## ZrRhO5 (space group P4/mmm)
ML-DFT-r2SCAN results
phonon-limited resistivity at 300 K: 54 μΩ cm

## K2F (space group P-3m1)
ML-DFT-r2SCAN results
phonon-limited resistivity at 300 K: 7.6 μΩ cm

## Nb3AlGa2Pt18 (space group P-62m)
ML-DFT-PBEsol results
phonon-limited resistivity at 300 K: 49 μΩ cm

## La2RhSc8 (space group P4/mmm)
ML-DFT-r2SCAN results
phonon-limited resistivity at 300 K: 120 μΩ cm

## YCuLi (space group P6_3/mmc)
ML-DFT-r2SCAN results
phonon-limited resistivity at 300 K: 38.3 μΩ cm

## In3GeB (space group Pm-3m)
ML-PBEsol + spin-orbit coupling results
phonon-limited resistivity at 300 K: 34.3 μΩ cm

## Zr7ScGa4Mo4N20 (space group R3m)
ML-DFT-r2SCAN results
phonon-limited resistivity at 300 K: 87 μΩ cm

## Mg5ScSe2 (space group Imm2)
ML-DFT-r2SCAN results
phonon-limited resistivity at 300 K: 31.5 μΩ cm

## Mg3Zn3Pd2 (space group Pm-3m)
ML-DFT-r2SCAN results
phonon-limited resistivity at 300 K: 7.7 μΩ cm

## Li8CeTh2Pt7 (space group Cm)
ML-DFT-r2SCAN results
phonon-limited resistivity at 300 K: 35.8 μΩ cm

## BaSr3Ca8Co3Tc6 (space group R3m)
ML-DFT-r2SCAN results
phonon-limited resistivity at 300 K: 66 μΩ cm

## Dy6Fe2Mg (space group Immm)
ML-DFT-r2SCAN results
phonon-limited resistivity at 300 K: 161 μΩ cm

## Gd5Ni20Sn6Ge4 (space group P4_2/mnm)
ML-DFT-r2SCAN results
phonon-limited resistivity at 300 K: 64 μΩ cm

## Ti3SiTe2 (space group Immm)
ML-PBEsol + spin-orbit coupling results
phonon-limited resistivity at 300 K: 43.7 μΩ cm

## ZnNb3C4 (space group Pm-3m)
ML-DFT-r2SCAN results
phonon-limited resistivity at 300 K: 33.6 μΩ cm

## ScTiSn2Ge2 (space group P1)
ML-DFT-r2SCAN results
phonon-limited resistivity at 300 K: 30.6 μΩ cm

## GdNiIn5 (space group Pm-3n)
ML-DFT-r2SCAN results
phonon-limited resistivity at 300 K: 20.0 μΩ cm

## Mo2C (space group P63/mmc)
ML-DFT-r2SCAN results
phonon-limited resistivity at 300 K: 23.3 μΩ cm

## PdAl7 (space group Cmcm)
ML-DFT-r2SCAN results
phonon-limited resistivity at 300 K: 8.8 μΩ cm

## Ni3Ge (space group Pm-3m)
ML-DFT-r2SCAN results
phonon-limited resistivity at 300 K: 38.6 μΩ cm

## YSnTe3 (space group C2/m)
ML-DFT-r2SCAN results
phonon-limited resistivity at 300 K: 114 μΩ cm

## U4Zn3SnPdRh3 (space group P4/nmm)
ML-DFT-PBEsol results
phonon-limited resistivity at 300 K: 127 μΩ cm

## Dy3ErNb6Ni2Rh16 (space group Cm)
ML-DFT-r2SCAN results
phonon-limited resistivity at 300 K: 58 μΩ cm

## La6In3Sn4Ru2 (space group P4/mbm)
ML-DFT-r2SCAN results
phonon-limited resistivity at 300 K: 160 μΩ cm